Within ML-DFT-HSE06, Ca3MnGe10Bi3Rh8 in P4/mmm is found to have an estimated electronic band gap of 0.0 eV. Ba7P3Ir2O18 in I4mm was studied in ML-DFT-HSE06, where its estimated electronic band gap equals 1.3 eV. Within ML-DFT-HSE06, C10H16Br3HgN in P-1 is found to have an estimated electronic band gap of 3.8 eV. Within ML-DFT-HSE06, ordered Ba0.5Sr0.5ZrO3 in Pm is found to have an estimated electronic band gap of 5.0 eV. MgBe2Te3 in Imm2 was studied in ML-G0W0 with spin-orbit coupling, where its estimated electronic band gap equals 3.1 eV. CaScCF in I41/a was studied in ML-DFT-HSE06, where its estimated electronic band gap equals 1.8 eV. Within ML-DFT-HSE06, ordered Cs0.25K0.25Li0.5I in Cmcm is found to have an estimated electronic band gap of 4.9 eV. Ag2NiF6 in C2/c was studied in ML-DFT-HSE06, where its estimated electronic band gap equals 2.0 eV.